Estimates, from a fitted model

# ML-estimated melting temperature [K]; ML-estimated thermal conductivity [W/(cm K)]; ML-estimated volume modulus [GPa]; ML-estimated linear thermal expansion coefficient [10⁻⁶/K]
CaRbI₃ 845 0.0064 13.8 35.0
Mg₂GaAgTe₄ 1133 0.0138 40.3 5.9
Er₂₆Ir₈In₉ 1488 0.0429 78 11.7
Sr₄Sn₃ 1374 0.0091 34.9 17.8
Cu₂HgBaO₄ 1314 0.0248 65 13.0
YIn₂ 1468 0.161 63 16.6
RbTcS₄ 864 0.0162 15.5 30.2
AgRb₂As 870 0.0085 18.7 37.0
HfTa₂O₇ 2256 0.0324 174 4.2
MnRuS₃ 1349 0.0370 94 9.8
Pb₀.₅₃Cd₀.₄₇F₂ (Fm3̄m, No. 225) 1080 0.0120 72 21.9
Rb₄Lu₃CrF₁₆ 1246 0.0130 48.8 18.1
BaPt₃ 1893 0.189 123 10.9
NiAs₃ 1014 0.162 109 10.9
AgTlP2Se6 781 0.0070 25.6 16.5
CoAg₂Cl₄ 661 0.0058 29.2 22.5
Pr2YCu2Ge5Rh3 1615 0.108 112 12.7
Cs₂KSb 843 0.0053 13.9 39.0
Cs₃Pd₂F₁₁ 738 0.0103 16.9 32.4
Cs₆CdO₄ 857 0.0069 24.3 25.3
CsScO₂ 1840 0.0236 68 13.3
cesium selenide (Fm3̄m, No. 225) 921 0.0083 14.0 33.2
AgPd2 1541 0.93 161 13.3
Fe₃.₃Ge₀.₂Al₀.₈ 1556 0.159 134 12.4